Estimates, from a fitted model

For each compound: ML-estimated Debye temperature θ_D [kelvin]; ML-estimated formation enthalpy [eV/at.]; ML-estimated atomic volume [Å³]; ML-estimated bulk modulus [gigapascals]
MoSe$_{0.8}$Te$_{1.2}$: 222 -0.49 23 43.1
intermetallic Ba$_{0.11}$Sr$_{0.89}$Pb$_3$: 134 -0.43 31 36.7
AsErS: 317 -1.67 19.9 97
Al7Ce3: 339 -0.51 22 75
molybdenum aluminum antimonide Mo$_4$Al$_{20}$Sb: 476 -0.22 16.0 112
Mg$_4$O$_7$As$_6$: 376 -1.74 15.8 64
Ge$_7$B$_3$: 425 0.06 15.6 101
lanthanum aluminum oxide La$_3$Al$_5$O$_{12}$: 576 -3.62 12.2 154